Compound	Method	Remark	Formation energy [eV/atom]
melt-quenched amorphous Ag0.42Zn0.31Se0.27	ML-r²SCAN+rVV10	a learned potential made the glass	-0.20
melt-quenched amorphous Ti0.91Ba0.09O1.91	ML-r²SCAN+rVV10	a learned potential made the glass	-3.34
melt-quenched amorphous Hf0.52Al0.44Si0.04O1.78	ML-r²SCAN+rVV10	a learned potential made the glass	-3.49
melt-quenched amorphous Zr0.46Nb0.36Bi0.18O2.09	ML-r²SCAN+rVV10	a learned potential made the glass	-3.01
melt-quenched amorphous Si0.66Hf0.21Ta0.13O2.065	ML-r²SCAN+rVV10	a learned potential made the glass	-3.09
melt-quenched amorphous Ta0.92La0.08O2.42	ML-r²SCAN+rVV10	a learned potential made the glass	-3.09
melt-quenched amorphous Ge0.4Te0.31Se0.11S0.18	ML-r²SCAN+rVV10	a learned potential made the glass	-0.07
melt-quenched amorphous Hf0.71Y0.16P0.08Ge0.05O1.96	ML-r²SCAN+rVV10	a learned potential made the glass	-3.57
melt-quenched amorphous Ti0.69Si0.31O2	ML-r²SCAN+rVV10	a learned potential made the glass	-3.17
melt-quenched amorphous P0.89Al0.11O2.39	ML-r²SCAN+rVV10	a learned potential made the glass	-2.34
amorphous Hf21Sb21Ge14Se44	ML-r²SCAN+rVV10	a learned potential made the glass	-0.66
melt-quenched amorphous Hf0.78Si0.22O2	ML-r²SCAN+rVV10	a learned potential made the glass	-3.54